YPt₃ on a GaP(110) substrate was studied in ML-r²SCAN, where its specific interface energy γ_i equals 0.2 J/m^2. CoAl on an O-terminated diamond(111) substrate was studied in ML-r²SCAN, where its specific interface energy γ_i equals -4.9 J/m^2.